# Values estimated by a neural network for materials that may not exist

crystal & theory & remark & result \\
\hline
amorphous Mg–Ga–Sb–Se (23 at.% Mg, 8 at.% Ga, 9 at.% Sb and 60 at.% Se) & ML-r2SCAN+D3 & a learned potential made the glass & estimated band gap excluding tail states 1.82 eV \\
amorphous Ga-Y-O-N (cation ratio Ga:Y = 57:43, N/(N+O) = 0.22) & ML-HSE06 & a learned potential made the glass & estimated bandgap with tail states 3.64 eV \\
amorphous Si-Ta-Sc-O-N (cation ratio Si:Ta:Sc = 61:21:18, N/(N+O) = 0.2) & ML-r2SCAN & a learned potential made the glass & estimated bandgap with tail states 3.01 eV \\
amorphous As31Ga14Si15Te40 & ML-r2SCAN+D3 & a learned potential made the glass & estimated band gap excluding tail states 1.25 eV \\
amorphous As oxynitride with 22% N & ML-r2SCAN & a learned potential made the glass & estimated bandgap with tail states 2.51 eV \\
amorphous SiLaMgOx (Si:La:Mg = 63:31:6) & ML-HSE06 & a learned potential made the glass & estimated bandgap with tail states 5.78 eV \\
amorphous Ge–Sb–Te (44 at.% Ge, 19 at.% Sb and 37 at.% Te) & ML-HSE06 & a learned potential made the glass & estimated band gap excluding tail states 1.22 eV \\
amorphous Ge12As23Te41S24 & ML-r2SCAN+D3 & a learned potential made the glass & estimated band gap excluding tail states 1.26 eV \\
amorphous Si-Y-O-N (cation ratio Si:Y = 94:6, N/(N+O) = 0.13) & ML-r2SCAN & a learned potential made the glass & estimated bandgap with tail states 3.96 eV \\
amorphous SiSrTiTaOx (Si:Sr:Ti:Ta = 52:34:10:4) & ML-r2SCAN & a learned potential made the glass & estimated bandgap with tail states 3.44 eV \\
amorphous SiAlTiOx (Si:Al:Ti = 64:32:4) & ML-r2SCAN & a learned potential made the glass & estimated bandgap with tail states 3.49 eV \\
amorphous Sb36Se64 & ML-HSE06 & a learned potential made the glass & estimated band gap excluding tail states 1.59 eV \\
amorphous Ge–Sb–Te–S (18 at.% Ge, 22 at.% Sb, 42 at.% Te and 18 at.% S) & ML-HSE06 & a learned potential made the glass & estimated band gap excluding tail states 1.48 eV \\
amorphous Si-Ta-O-N (cation ratio Si:Ta = 81:19, N/(N+O) = 0.23) & ML-HSE06 & a learned potential made the glass & estimated bandgap with tail states 3.51 eV \\
amorphous La70Si15Y15 oxide & ML-HSE06 & a learned potential made the glass & estimated bandgap with tail states 5.02 eV \\
amorphous Sb–Te–Se (31 at.% Sb, 16 at.% Te and 53 at.% Se) & ML-r2SCAN+D3 & a learned potential made the glass & estimated band gap excluding tail states 1.05 eV \\